Surrogate-model predictions

Calculations on the tetragonal V5Si3(100)/orthorhombic BaTiO3(100) interface with surrogate r2SCAN+rVV10 (remark: this method failed a lab check: work of separation) yield a work per unit area to separate the interface into two free surfaces of 3.2 J/m2. With surrogate r2SCAN+rVV10, we obtain for the wurtzite-derived Mg2PN3(100)/tetragonal La2Pd2O5(110) interface a work per unit area to separate the interface into two free surfaces of 1.5 J/m2. With surrogate r2SCAN+rVV10, we obtain for the cubic CoSi(100)/cubic SrPd2(100) interface a work per unit area to separate the interface into two free surfaces of 2.6 J/m2. With surrogate r2SCAN+rVV10, we obtain for the cubic ScAl3(100)/hexagonal KSnAs(10-10) interface (remark: this method failed a lab check: work of separation) a work per unit area to separate the interface into two free surfaces of 1.1 J/m2. Calculations on Co(0001) on ZnAl2O4(001) (spinel structure) with surrogate r2SCAN+rVV10 (remark: this method failed a lab check: a work of adhesion's change between two substrates) yield a reversible work per unit area to separate the interface into two free surfaces of 1.3 J/m2. With surrogate r2SCAN+rVV10, we obtain for Fm-3m HfN(100) on Pmn21 Cu2HgSiSe4(010) (remark: this method failed a lab check: work of separation) a work per unit area to separate the interface into two free surfaces of 1.3 J/m2. Calculations on the rhombohedral B6As(0001)/TiO2(101) [I41/amd] interface with surrogate r2SCAN+rVV10 yield a work per unit area to separate the interface into two free surfaces of 2.3 J/m2. Calculations on Im-3m Na(111) on P63/mmc K3P(10-10) with surrogate r2SCAN+rVV10 (remark: this method failed a lab check: work of separation) yield a work per unit area to separate the interface into two free surfaces of 0.4 J/m2.